Approximate values from a learned model for real and hypothetical materials (not first-principles results):

ML-r2SCAN+rVV10 run on Ni(111) on Ti2N(101) (anti-rutile structure) (remark: this method failed a lab check) finished: interfacial work of separation = 3.63 J/m²
ML-r²SCAN run on Li3Al4Ag9F24 in P-3c1 finished: m_h* = 22.9 mₑ
ML-r2SCAN and r2SCAN+rVV10 run on Mg3BeTe4 in P-43m finished: electronic part of the relative permittivity (ε_el) = 5.46
ML-r²SCAN run on SrAg2Y2 in I4/mmm, Ag and Y on each other's sites, charge: 0 finished: ΔE for site exchange of a nearby atom pair = 1.49 eV
ML-r²SCAN run on PSeS glass (atomic ratio P:Se:S = 13:60:27) (remark: a learned potential made the glass) finished: total dielectric constant (electronic + ionic) = 7.46
ML-r2SCAN+rVV10 run on monolayer WSi2N4 on Pb(111) finished: energy per unit area to separate the interface into unrelaxed slabs = 0.31 J/m²
ML-r2SCAN+rVV10 and HSE06 run on Ba(O2)Cl3 in P-1 finished: ε(0) = 8.2
ML-r²SCAN run on NbZnRh6 in P-6m2 finished: Drude plasma energy ħΩ_p = 4.61 eV
ML-r2SCAN+rVV10 run on Ba2MgIn3(22-1) surface in Cm finished: WF = 3.12 eV
ML-HSE06 run on HfNiO3 in Imm2 finished: predicted E_g = 4.07 eV
ML-r2SCAN+rVV10 run on Sr6Sb3O(110) surface in Cmc21 finished: γ_surf = 0.51 J/m²
ML-r2SCAN+rVV10 run on CoSi2(110) on top of Zr3Al3C5(0001) (remark: this method failed a lab check) finished: interfacial work of separation = 3.02 J/m²
ML-RPBE run on Li5CuZr(0001) surface in R3m finished: RPBE E_ad(CO) = -1.23 eV
an ML model of the study of adsorption in HSE06 (starting from r2SCAN's structures) run on Ga5IrSi3O15 in P-1, (001) surface finished: energy of hydrogen adsorption with the Heyd–Scuseria–Ernzerhof (HSE06) functional = -0.57 eV
ML-r²SCAN run on Al4Fe4Mo5O26 in Pc finished: ε(0) = 14.7
ML-r²SCAN run on Hf3Ti2Si3B(10-10) surface in P63/mcm finished: WF = 4.63 eV
ML-r2SCAN+rVV10 run on Ge11.1Ti8.5Ta8.2La4.9O67.2 glass (remark: a learned potential made the glass) finished: material density = 5.48 g/cm³
ML-r2SCAN+rVV10 run on ScPdSi in Pnma, (100) surface finished: WF = 2.80 eV
ML-r²SCAN run on RbGe3Al4(001) surface in P4/mmm finished: γ_surf = 0.27 J/m²
ML-r2SCAN+rVV10 run on CsLi3Tl3ZnBr15 in R3m finished: m_h* = 2.87 mₑ
ML-HSE06 run on CeCuOTe in P21/m finished: electronic part of the relative permittivity (ε_el) = 7.06
ML-r2SCAN+rVV10 run on ML SnSe2 supported on Cu(110) finished: energy per unit area to separate the interface into unrelaxed slabs = 3.69 J/m²
ML-r²SCAN run on Be7SiN6 in P42/nnm, at 300 kelvin finished: isotopically pure κ_ph = 29.9 W m-1 K-1
ML-r2SCAN+rVV10 run on amorphous Hf86Sc11Sr3 oxynitride with 50% N (remark: a learned potential made the glass) finished: E_form = -2.71 eV atom⁻¹
ML-HSE06 run on K2Be2FeH8 in Pbam, (100) surface, from the bulk band edges finished: valence band maximum below the vacuum level = 4.93 eV
ML-HSE06 run on LaY7Ga16As24 in Pm finished: ΔE_f = -0.76 eV atom⁻¹
ML-r²SCAN run on Ho4CrAu4S4 in P4/mmm finished: G = 34.4 GPa
ML-r2SCAN+U run on LaAlO3(211) surface in Pm-3m finished: γ_surf = 1.70 J/m²
ML-r²SCAN run on ZnMoO4(110) surface in F-43m finished: valence band maximum below the vacuum level = 8.27 eV
ML-r2SCAN+D3 run on GaGeAs glass (atomic ratio Ga:Ge:As = 4:81:15) (remark: a learned potential made the glass) finished: E_form = -0.15 eV atom⁻¹
ML-r²SCAN run on crystalline V3TaN4 on amorphous Al2O3 with 2 O/nm² between them (remark: a learned potential made the glass; this method failed a lab check) finished: gate electrode EWF = 4.34 eV
ML-r²SCAN run on F-terminated diamond(100)/ZrCr2 interface finished: interface energy = -1.83 J/m²